ML-r2SCAN+U and HSE06 gives triclinic GaMnO3 (space group P-1) an electronic permittivity of 4.6.
ML-DFT-HSE06 predicts that monoclinic Ti4CaN6 (space group C2/m) has an electronic permittivity of 9.
ML-DFT-r2SCAN gives SrHAt (space group P4/nmm) an electronic permittivity of 4.4.
ML-DFT-r2SCAN gives rhombohedral SrSi6As8 (space group R-3) an electronic permittivity of 12.
ML-DFT-r2SCAN predicts that triclinic Pd3Sc8Zr3O24 (space group P-1) has an electronic permittivity of 6.0.
ML-DFT-HSE06 gives Ni2ZnTeO6 (space group R3) an electronic permittivity of 4.2.
ML-r2SCANh gives triclinic CuSnB2O6 (space group P-1) an electronic permittivity of 3.4.
ML-HSEsol predicts that triclinic MgSr7P4Cl4 (space group P1) has an electronic permittivity of 4.7.
ML-DFT-r2SCAN predicts that monoclinic YAgI4 (space group C2/c) has an electronic permittivity by r2SCAN of 4.4.
ML-DFT-r2SCAN gives Sc2SeO6 (space group P42/mnm) an electronic permittivity by r2SCAN of 4.5.
ML-DFT-r2SCAN gives triclinic SbCl2F5 (space group P-1) an electronic permittivity of 2.3.
ML-DFT-HSE06 gives monoclinic MgNaO2 (space group C2/m) an electronic permittivity of 2.7.
ML-DFT-r2SCAN gives monoclinic C10H10ClNO4 (space group P2_1/m) an electronic permittivity of 2.9.
ML-DFT-r2SCAN gives cubic HfSr6Se8 (space group Fm-3m) an electronic permittivity of 4.8.
ML-DFT-r2SCAN gives cubic Zn12CdMg3S16 (space group I-43m) an electronic permittivity of 5.0.
ML-DFT-r2SCAN predicts that V2O5 (space group I4/mmm) has an electronic permittivity by r2SCAN of 5.7.